| formula | space group | functional | reflectivity (633 nm) [%] |
|---|---|---|---|
| AgBi2GeTe4 | P2/m | ML-r2SCAN+rVV10 | 73.5 |